Neural-network predictions for real and hypothetical materials (not calculations):

We ran ML-r2SCAN meta-GGA on LaOsGe3 (I4mm) and found that its ρ is 9.01 g cm⁻³.
When the thallium yttrium uranium oxide TlYU$_{2}$O$_{8}$ (P-3m1, No. 164) is calculated with ML-r2SCAN + spin-orbit coupling, the spin-splitting strength α in the conduction band is 0.0000 eV Å.
We ran ML-r2SCAN shifted to the HSE06 gap on the strontium lanthanum manganese sulfide SrLaMnS$_{4}$ (P-1, No. 2) and found that its estimated absorption edge offset above E$_{g}$ is 0.091 eV.
We ran ML-r2SCAN meta-GGA on NCo$_{2}$ (P2$_{1}$/c, No. 14) and found that its transverse contraction ratio is 0.307.
When a neutral Li-site vacancy (V$_{\mathrm{Li}}$) in sodium lithium iron chloride Na$_{4}$Li$_{2}$FeCl$_{8}$ (Pbca, No. 61) is calculated with ML-r2SCAN+rVV10, the total magnetic moment difference (cell with one vacancy minus perfect cell) is 0.600 μB.
When TaMg$_{3}$Zn$_{4}$ intermetallic (I4/mmm, No. 139) is calculated with ML-r2SCAN meta-GGA, the minimum unscreened plasma energy over polarizations is 3.60 eV.
We ran ML-r2SCAN meta-GGA on Ni6ZnGe (P21/m) and found that its E$_{coh}$ is 4.32 eV atom⁻¹.
We ran ML-r2SCAN+rVV10 on Ni2TeCl2 (R3) and found that its ρ is 5.19 g cm⁻³.
We ran ML-r2SCAN+U and HSE06 on ZrP2O7 (Fdd2) and found that its (e$_{31}$,f²/ε)_max is 0.66 GPa.
We ran ML-r2SCAN+U on the cobalt iron fluoride CoFeF$_{6}$ (P-1, No. 2) and found that its ⟨ω$_{ph}$⟩ is 294 cm^-1.
We ran ML-r2SCAN+rVV10 on CrSbSe$_{2}$O$_{2}$ (C2/m, No. 12) and found that its estimated slope of the minimum direct gap vs. ln(V/V$_{0}$) is 1.40 eV.
We ran ML-r2SCAN meta-GGA on Co$_{2}$MoPb$_{14}$W$_{7}$O$_{32}$ (Cc, No. 9) and found that its estimated minimum direct band gap with spin-orbit coupling is 0.71 eV.